Machine-learning estimates, not calculations

When tetragonal HfO2 (101) with a hexagonal Tc (0001) overlayer is calculated with estimated r2SCAN+rVV10 (remark: this method failed a lab check: work of separation), the separation work is 1.85 J m⁻².
When orthorhombic MoO3 (100) with a tetragonal Ba3In2O6 (001) overlayer is calculated with estimated r2SCAN+rVV10, the separation work is 0.36 J m⁻².
When CsCl-type NdCd (100) with a hexagonal Hf5Si3 (10-10) overlayer is calculated with estimated r2SCAN+rVV10, the separation work is 2.89 J m⁻².
We ran estimated r2SCAN+rVV10 on orthorhombic PtGe2 (101) with an orthorhombic Nb5B6 (010) overlayer and found that its separation work is 3.91 J m⁻².